ML-RPBE predicts that the (10-10) surface of Hf6Sn3C4 [P63/mmc] has a RPBE ΔE$_{ads}$(*O) of -1.45 eV.

an ML model of the study of adsorption in HSE06 (starting from r²SCAN's structures) predicts that a (201) slab of VCo$_{2}$Ni [P4/mmm, No. 123] has an O adsorption energy (HSE06) of -1.31 eV.

an ML model of the study of adsorption in HSE06 (starting from r²SCAN's structures) predicts that the (001) surface of VSrC2 [Amm2] has a H adsorption energy (HSE06) of -0.74 eV.

ML-RPBE predicts that a (510) slab of Te$_{5}$O$_{2}$ [C2/c, No. 15] has a RPBE-calculated adsorption energy E$_{ads}$ for OOH of 4.08 eV.

ML-DFT-r2SCAN predicts that the (110) surface of GdAuZn2 [Fm-3m] has a H adsorption energy (r2SCAN) of -0.43 eV.

ML-RPBE predicts that a (221) slab of CaLaSb$_{3}$O$_{7}$ [Cmm2, No. 35] has a RPBE ΔE$_{ads}$(*N) of 1.90 eV.

an ML model of the study of adsorption in HSE06+D4 (starting from r²SCAN's structures) predicts that a (110) slab of Ho$_{3}$Ni$_{6}$Si$_{2}$ [Im$\bar{3}$m, No. 229] has an energy change on hydrogen adsorption using the HSE06 hybrid functional with Grimme's D4 dispersion of -1.47 eV.

ML-BEEF-vdW, on RPBE's structures predicts that a (210) slab of Zr$_{4}$BN$_{3}$ [Pm$\bar{3}$m, No. 221] has a H adsorption energy (BEEF-vdW) of -0.61 eV.

ML-RPBE gives a (102) slab of Sr$_{3}$ZnGe$_{2}$ [Pnma, No. 62] a RPBE ΔE$_{ads}$(*N) of -0.19 eV.

an ML model of the study of adsorption in HSE06 (starting from r²SCAN's structures) predicts that a (11$\bar{2}$0) slab of ScAl$_{3}$SiC$_{4}$ [P3m1, No. 156] has a C adsorption energy (HSE06) of 2.11 eV.

an ML model of the study of adsorption in HSE06 (starting from r²SCAN+rVV10's structures) gives the (011) surface of Ti3AgB [Cmcm] a CO adsorption energy (HSE06) of -3.24 eV.

an ML model of the study of adsorption in HSE06+D4 (starting from r²SCAN's structures) gives a (031) slab of LaRhGeO$_{5}$ [Pbam, No. 55] an energy change on fluorine adsorption using the HSE06 hybrid functional with Grimme's D4 dispersion of -0.93 eV.

ML-RPBE gives a (100) slab of ordered Si$_{0.75}$Sn$_{0.25}$ [Pm$\bar{3}$n, No. 223] a RPBE ΔE$_{ads}$(*H) of -0.46 eV.

ML-RPBE gives a (0001) slab of V$_{3}$Ga$_{6}$Ge$_{2}$Ru$_{10}$ [P$\bar{3}$m1, No. 164] a RPBE ΔE$_{ads}$(*N) of 0.27 eV.

ML-RPBE predicts that the (131) surface of ScZrIn2 [Cmmm] has a RPBE-calculated adsorption energy E$_{ads}$ for CO of -1.81 eV.

an ML model of the study of adsorption in HSE06+D4 (starting from r²SCAN's structures) gives a (100) slab of strontium metaborate [Pnma, No. 62] an energy change on fluorine adsorption using the HSE06 hybrid functional with Grimme's D4 dispersion of 1.58 eV.

an ML model of the study of adsorption in HSE06 (starting from r²SCAN's structures) gives a (100) slab of Ra$_{2}$Ti$_{6}$O$_{13}$ [C2/m, No. 12] an OH adsorption energy (HSE06) of -1.64 eV.

ML-RPBE gives a (001) slab of EuMn$_{4}$Al$_{8}$ [I4/mmm, No. 139] a RPBE ΔE$_{ads}$(*H) of -0.31 eV.

ML-RPBE gives the (110) surface of YPt2Si [Fm-3m] a RPBE ΔE$_{ads}$(*O) of -1.05 eV.

ML-RPBE predicts that a (0001) slab of YMg$_{6}$Ga$_{6}$ [P6/mmm, No. 191] has a RPBE ΔE$_{ads}$(*N) of -0.32 eV.

an ML model of the study of adsorption in HSE06+D4 (starting from r²SCAN's structures) predicts that a (10$\bar{1}$1) slab of Na$_{14}$Fe$_{9}$H$_{3}$S$_{3}$O$_{31}$ [P3, No. 143] has a ΔE$_{ads}$(CO) at the HSE06-D4 level of -0.87 eV.

ML-RPBE predicts that a (001) slab of YScTi$_{2}$Sb$_{2}$ [P4mm, No. 99] has a RPBE ΔE$_{ads}$(*N) of -0.14 eV.

an ML model of the study of adsorption in HSE06+D4 (starting from r²SCAN's structures) predicts that a (0001) slab of MgNbSi$_{2}$Mo$_{3}$W$_{2}$ [P3m1, No. 156] has an energy change on oxygen adsorption using the HSE06 hybrid functional with Grimme's D4 dispersion of -1.32 eV.

ML-DFT-r2SCAN gives a (10$\bar{1}$1) slab of CoPdGe [P$\bar{6}$2m, No. 189] a H adsorption energy (r2SCAN) of -0.51 eV.